Machine-learning estimates, not calculations

BN in F-43m, interstitial Co next to interstitial H | ML-HSE06 (remark: shallow levels aren't counted) | trap level E$_t$ − E$_v$ (1+/2+): 2.58 eV
beta-Si$_3$N$_4$ in P6$_3$/m, #176, $\mathrm{Na_{i}}$–$\mathrm{Ge_{Si}}$ | surrogate HSE06 (remark: shallow levels aren't counted) | trap level E$_t$ − E$_v$ (1-/1+): 3.79 eV
B4 ZnO, $\mathrm{H_{i}}$–$\mathrm{Sc_{Zn}}$ | ML-HSE06 (remark: shallow levels aren't counted) | trap level E$_t$ − E$_v$ (0/2+): 2.5 eV
wurtzite GaN in P6$_3$mc, #186, $\mathrm{Re_{Ga}}$–$\mathrm{Mn_{Ga}}$ | estimated HSE06 (remark: shallow levels aren't counted) | trap level E$_t$ − E$_v$ (2+/3+): 0.07 eV
4H-SiC, $\mathrm{Be_{i}}$–$\mathrm{B_{Si}}$ | ML-HSE06 (remark: shallow levels aren't counted) | trap level E$_t$ − E$_v$ (1-/1+): 2.76 eV
monoclinic HfO$_2$, $\mathrm{W_{Hf}}$–$\mathrm{Te_{O}}$ | estimated HSE06 (remark: shallow levels aren't counted) | trap level E$_t$ − E$_v$ (4+/6+): 0.94 eV
ZrHfO$_4$ in Pc, #7, $\mathrm{Sr_{Hf}}$–$\mathrm{Al_{Zr}}$, ordered alloy structure | surrogate HSE06 (remark: shallow levels aren't counted) | trap level E$_t$ − E$_v$ (1-/0): 1.06 eV
α-quartz SiO$_2$ in P3$_2$21, #154, $\mathrm{Be_{i}}$–$\mathrm{As_{Si}}$ | ML-estimated HSE06 (remark: shallow levels aren't counted) | trap level E$_t$ − E$_v$ (1+/3+): 1.19 eV
cubic Sc2O3 in Ia-3, Zr on Sc's site next to interstitial C | ML-estimated HSE06 (remark: shallow levels aren't counted) | trap level E$_t$ − E$_v$ (3-/1-): 5.56 eV
cuprite (Cu$_2$O), $\mathrm{N_{i}}$–$\mathrm{Ge_{Cu}}$ | ML-estimated HSE06 (remark: shallow levels aren't counted) | trap level E$_t$ − E$_v$ (0/1+): 0.32 eV
rutile SnO2 in P42/mnm, Ga on Sn's site next to S on O's site | ML-HSE06 (remark: shallow levels aren't counted) | trap level E$_t$ − E$_v$ (1-/1+): 1.85 eV
C in Fd-3m, Sn on C's site next to interstitial Cl | ML-estimated HSE06 (remark: shallow levels aren't counted) | trap level E$_t$ − E$_v$ (0/1+): 2.88 eV
alpha-Al2O3 in R-3c, B on Al's site next to interstitial Cu | surrogate HSE06 (remark: shallow levels aren't counted) | trap level E$_t$ − E$_v$ (1+/2+): 2.89 eV
sphalerite (ZnS), $\mathrm{Ni_{i}}$–$\mathrm{I_{S}}$ | ML-estimated HSE06 (remark: shallow levels aren't counted) | trap level E$_t$ − E$_v$ (1-/1+): 3.17 eV
beta-Ga$_2$O$_3$ in C2/m, #12, $\mathrm{Mg_{Ga}}$–$\mathrm{Ca_{Ga}}$ | surrogate HSE06 (remark: shallow levels aren't counted) | trap level E$_t$ − E$_v$ (1-/0): 1.1 eV
molybdenite (MoS$_2$) in P6$_3$/mmc, #194, $\mathrm{P_{Mo}}$–$\mathrm{Cl_{S}}$ | ML-predicted HSE06 (remark: shallow levels aren't counted) | trap level E$_t$ − E$_v$ (1-/0): 1.36 eV